an ML model of a dielectric-dependent hybrid with spin–orbit coupling predicts that the junction between LaGaO₃ and KTaₓSb₁₋ₓO₃ (x = 0.5) on a (001) PrScO₃ substrate (remark: this method failed a lab check) has a conduction band offset E_c(KTa₀.₅Sb₀.₅O₃) − E_c(LaGaO₃) of -0.91 eV.